Estimated by a model fitted to DFT

ML-predicted HSE06 run on GeO2 [P3121], interstitial P atom carrying total charge +1, α-quartz finished: migration energy = 1.39 eV
estimated HSE06 run on hexagonal La2O3 [P-3m1], C on O's site next to Ga on O's site (remark: shallow levels aren't counted) finished: charge transition level (+8/+7) below the conduction band minimum = 4.03 eV
ML-estimated HSE06 run on zinc-blende ZnS, Y at a site normally held by Zn directly beside the Hf-on-Zn substitution (remark: shallow levels aren't counted) finished: transition level above valence band (+3/+2) = 2.01 eV
estimated HSE06 run on HfSiO4 [I41/amd], nearest-neighbour configuration of substitutional Al on the Hf site and substitutional W on the Si site finished: binding energy (positive if they attract) (Fermi level at the conduction band's bottom) = -0.74 eV
ML-predicted HSE06 run on bixbyite In2O3, substitutional C on the O sublattice paired with a Cr interstitial (remark: shallow levels aren't counted) finished: +6/+5 charge-state transition energy above the VBM = 1.19 eV
estimated HSE06 run on bixbyite Sc2O3, C atom occupying an O site paired with a Mg_Sc substitution finished: pair binding energy (C_O(-2) + Mg_Sc(-1) → C_O–Mg_Sc(-3)) = -0.75 eV
ML-predicted r2SCAN run on TiO2, +3 state of diffusing Sb interstitials, rutile finished: migration enthalpy = 1.5 eV
estimated HSE run on 4H-SiC [P63mc, no. 186], substitutional Sc on the Si site next to the vanadium interstitial finished: binding energy (positive if they attract) (Fermi level at mid-gap) = 1.5 eV